Rough figures, taken from calculations and perturbed at random.

What does approximate r2SCAN (Ansatz, on VASP's structure, k points: 4, spin orbit: False) give for the shift of the electron barrier of a-Hf0.50Si0.50/Si contact sample 4 with interstitial S in the film (site 3, neighbors: 1 Hf, 5 Si)? about -0.1 eV.
[approximate r2SCAN (Ansatz, on VASP's structure)] The shift of the electron barrier for the B_Si defect coordinated to 2 Ti and 3 Si at site 3 in plane 1 of Si/a-Ti0.50Si0.50 junction sample 15 is about -0.08 eV.
What does approximate r2SCAN (VASP, unrelaxed, k points: 2) give for the shift of the electron barrier of the gallium dopant replacing silicon at site 2 of atomic plane 2 (coordinated by 4 Si) at the interface between silicon and amorphous Ti0.33Si0.67, sample 4? about 0.54 eV.
With exchange and correlation described by approximate r2SCAN (VASP, relaxed), the shift of the electron barrier for the Ga_Si defect coordinated to 1 Ti and 4 Si at site 4 in plane 2 of Si/a-Ti0.50Si0.50 junction sample 19 is 0.2 eV.
Here the shift of the electron barrier for the Ga_Si defect at film site 5 of Si/a-Ti0.50Si0.50 interface sample 1 (coordination environment: 5 Ti, 3 Si) is given by approximate HSE06 with spin–orbit coupling as about -0.10 eV.
Based on approximate r2SCAN (Ansatz, on VASP's structure), the shift of the electron barrier for the boron dopant replacing silicon at site 1 of atomic plane 4 (coordinated by 4 Si) at the interface between silicon and amorphous Co0.50Si0.50, sample 3 is estimated at 0.72 eV.
The approximate HSE06 with spin–orbit coupling prediction for the shift of the electron barrier of the gallium dopant replacing silicon at site 2 of atomic plane 2 (coordinated by 4 Si) at the interface between silicon and amorphous Ti0.33Si0.67, sample 4 is about 0.4 eV.
Result for P for Si in plane 1 (site 1, with 2 Ti, 1 Ge and 3 Si as neighbours) at a contact of amorphous Ti0.50(Si,Ge)0.50 on Si0.5Ge0.5, sample 4, approximate r2SCAN (Ansatz, unrelaxed, k points: 4) level, shift of the electron barrier: -0.15 eV.
Using approximate HSE06 with spin–orbit coupling, we find that the shift of the electron barrier for Sn for Si in plane 4 (site 2, with 4 Si as neighbours) at a contact of amorphous Ti0.33(Si,Ge)0.67 on Si0.5Ge0.5, sample 3 is about -0.01 eV.
Approximate HSE06 with spin–orbit coupling predicts the shift of the electron barrier for B for Si in plane 1 (site 2, with 3 Co and 4 Si as neighbours) at a contact of amorphous Co0.50Si0.50 on Si, sample 1 to be about -0.17 eV.
When the selenium dopant replacing silicon at site 2 of atomic plane 2 (coordinated by 4 Si) at the interface between silicon and amorphous Pt0.50Si0.50, sample 4 is treated with approximate HSE06 with spin–orbit coupling, the shift of the electron barrier is -0.9 eV.
The entry for the antimony dopant replacing silicon at site 1 of atomic plane 2 (coordinated by 4 Si) at the interface between silicon and amorphous Pt0.50Si0.50, sample 4 records the approximate r2SCAN (VASP, relaxed, cells: 2, spin orbit: False) shift of the electron barrier as -0.3 eV.
Evaluating the shift of the electron barrier for the S_Si defect with 1 Ge and 3 Si in its coordination shell at site 1 in plane 1 of the Si0.5Ge0.5/a-Ti0.50(Si,Ge)0.50 junction (wide sample 6) with approximate HSE06 with spin–orbit coupling gives -0.24 eV.
If you need the shift of the electron barrier for the Ge-site Sb impurity in the amorphous overlayer of the Ti0.50(Si,Ge)0.50/Si0.5Ge0.5 contact (wide sample #6, site #20, neighbors Ti ×7, Ge ×1, Si ×1), approximate r2SCAN (VASP, relaxed, force limit: 0.01, spin orbit: False) gives about -0.08 eV.
For reference, the approximate r2SCAN (VASP, unrelaxed, k points: 2) shift of the electron barrier for the phosphorus dopant replacing silicon at site 1 of atomic plane 5 (coordinated by 4 Si) at the interface between silicon and amorphous Ti0.33Si0.67, sample 1 is -0.9 eV.
Property: shift of the electron barrier; system: Sn for Si in plane 1 (site 2, with 3 Hf and 3 Si as neighbours) at a contact of amorphous Hf0.50Si0.50 on Si, sample 3; approximate HSE06 with spin–orbit coupling value: 0.1 eV.
The short answer is that the approximate r2SCAN (Ansatz, on VASP's structure) shift of the electron barrier for Al for Si in plane 1 (site 5, with 1 Ti and 4 Si as neighbours) at a contact of amorphous Ti0.50Si0.50 on Si, wide sample 6 is about 0.2 eV.
Question: For the Al_Si defect with 2 Ti and 3 Si in its coordination shell at site 5 in plane 1 of the Si/a-Ti0.50Si0.50 junction (wide sample 9), what is the shift of the electron barrier in approximate r2SCAN (VASP, relaxed, k points: 3)? Answer: 0.0 eV.
